Estimates, from a fitted model

Ge0.6Pb0.4 (space group Fd-3m) is associated with an ML-estimated bulk modulus of 56 gigapascals.
V₂Pb₂H₈C₂N₂O₇ is associated with an ML-estimated bulk modulus of 47 gigapascals.
Nd2Ta6Fe9Al2O30 is associated with an ML-estimated bulk modulus of 180 gigapascals.
SmSeF is associated with an ML-estimated bulk modulus of 90 gigapascals.
Sc2BaAl2O7 is associated with an ML-estimated bulk modulus of 100 gigapascals.
Ba₂SI₂ is associated with an ML-estimated bulk modulus of 26 gigapascals.
Hf2N0.97As0.03 (space group P-3m1) is associated with an ML-estimated bulk modulus of 190 gigapascals.
HgIn₂Ge₂O₈ is associated with an ML-estimated bulk modulus of 120 gigapascals.
MgFeO₂ (space group R3̄m, No. 166) is associated with an ML-estimated bulk modulus of 150 gigapascals.
NaAl₀.₈Fe₀.₂Si₂O₆ is associated with an ML-estimated bulk modulus of 110 gigapascals.